{"formula": "Sr2NiPd", "sg": "R3m", "xc": "ML-r²SCAN+rVV10", "remark": "probably metallic, and in good metals electrons carry most of the heat", "minimum phonon thermal conductivity [W m⁻¹ K⁻¹]": 0.359}
{"formula": "Sr2Pd2SbP", "sg": "P-6m2", "xc": "ML-r²SCAN", "remark": "probably metallic, and in good metals electrons carry most of the heat", "minimum phonon thermal conductivity [W m⁻¹ K⁻¹]": 0.558}
{"formula": "Y3Rh7Ca2", "sg": "R-3m", "xc": "ML-r²SCAN", "remark": "probably metallic, and in good metals electrons carry most of the heat", "minimum phonon thermal conductivity [W m⁻¹ K⁻¹]": 0.759}
{"formula": "Li2Ca2CuNiAg", "sg": "P4/mmm", "xc": "ML-r²SCAN", "remark": "probably metallic, and in good metals electrons carry most of the heat", "minimum phonon thermal conductivity [W m⁻¹ K⁻¹]": 0.653}
{"formula": "Tb6VBi2", "sg": "P-62m", "xc": "ML-r²SCAN+rVV10", "remark": "probably metallic, and in good metals electrons carry most of the heat", "minimum phonon thermal conductivity [W m⁻¹ K⁻¹]": 0.421}
{"formula": "FeW2Al10", "sg": "Cmcm", "xc": "ML-r²SCAN", "remark": "probably metallic, and in good metals electrons carry most of the heat", "minimum phonon thermal conductivity [W m⁻¹ K⁻¹]": 1.31}
{"formula": "RbDyZnSe3", "sg": "P1", "xc": "ML-r²SCAN+rVV10", "minimum phonon thermal conductivity [W m⁻¹ K⁻¹]": 0.407}
{"formula": "Fr2Cu3HfF12", "sg": "I4_1/a", "xc": "ML-r²SCAN", "minimum phonon thermal conductivity [W m⁻¹ K⁻¹]": 0.670}
{"formula": "Sr3Pt2Ge4", "sg": "C2/m", "xc": "ML-r²SCAN", "remark": "probably metallic, and in good metals electrons carry most of the heat", "minimum phonon thermal conductivity [W m⁻¹ K⁻¹]": 0.561}
{"formula": "AlFeZn11", "sg": "C2/m", "xc": "ML-r²SCAN", "remark": "probably metallic, and in good metals electrons carry most of the heat", "minimum phonon thermal conductivity [W m⁻¹ K⁻¹]": 0.90}
{"formula": "CsCuAgCl4", "sg": "Fmmm", "xc": "ML-r²SCAN+rVV10", "minimum phonon thermal conductivity [W m⁻¹ K⁻¹]": 0.358}
{"formula": "Li2MgSi4Se2S2", "sg": "P-3m1", "xc": "ML-r²SCAN+rVV10", "minimum phonon thermal conductivity [W m⁻¹ K⁻¹]": 0.95}